Estimates, from a fitted model

# ML-estimated high-frequency dielectric constant; ML-estimated enthalpy of formation [eV/atom]
LuEu3Se6: 9.0, -2.00
TlI3: 7.3, -0.34
In3Ce3As5P: 13.4, -0.98
Sr2N3 (space group P-3m1): 7.0, -0.61
SeN1.08O0.92: 4.07, 0.13
Mg0.9Mn0.1F2: 1.86, -3.78
Hg4Cr2Ba3Se10: 7.4, -1.02
LuHO2: 3.57, -2.87
In0.96Al0.04N: 6.8, -0.14
Ca2Yb4Lu4Si3O20: 3.37, -3.67
cobalt(III) oxide (Co2O3): 8.2, -1.27
CsDyCd0.9Zn0.1Te3: 6.3, -1.21
Ga2Lu2BaLa2O10: 3.95, -3.32
Al0.49In0.51N: 5.1, -0.82
BiCo7O12: 9.7, -1.23
IrCuCl6: 6.6, -0.61
NP (space group R3m): 5.6, -0.04
Fe2SF10: 1.93, -2.20
WAl2O6: 4.40, -2.85
Eu3MnO8: 6.2, -2.72
PbZr0.27Ti0.73O3: 5.8, -2.57
Cu2ZnSn0.48Ge0.52Se4: 8.9, -0.46
Ga2CoMgS5: 5.3, -1.01
VHS3: 6.9, -0.60